Task: estimate the ML-DFT-r2SCAN result for Pd3Ni13Ho6 (space group P-3m1, trigonal) (remark: 4f levels left out).
Answer: estimated band gap 0.00 eV

Q: What does an ML model of a dielectric-dependent hybrid+SOC give for SrZrO3/PbHfO3 on SrZr0.25Sn0.75O3(001) (remark: this method failed a lab check)?
A: The hole barrier from the first layer into the second is -1.30 eV.

Q: What does ML-DFT-r2SCAN give for IrIn2MgYSr4 (space group R3m, rhombohedral)?
A: The estimated band gap is 0.00 eV.

Task: estimate the ML-HSE06+SOC result for AlAs0.8125P0.1875/ZnS0.1875Se0.8125 on GaAs(110) (remark: this method failed a lab check).
Answer: electron barrier from the first layer into the second -0.14 eV

Q: What does ML-r²SCAN+U give for MoSnScO6 (space group P4_2nm, tetragonal) (T = 300 K)?
A: The isotopically pure lattice thermal conductivity is 13.0 W/(m K).

Task: estimate the ML-r²SCAN+rVV10 with HSE06 band edges result for bismuth (0001) bonded to lead fluoride (111).
Answer: electron barrier 2.25 eV

Task: estimate the ML-DFT-r2SCAN result for TiCa2O4 (space group P3_221, trigonal) (T = 300 K).
Answer: isotopically pure lattice thermal conductivity 2.45 W/(m K)

Task: estimate the ML-r²SCAN with HSE06 band edges result for As on P's site in KMnP (space group P4/nmm) (in the growth that favours it most) (remark: further charges may be stable).
Answer: formation energy with Fermi level in mid gap -0.03 eV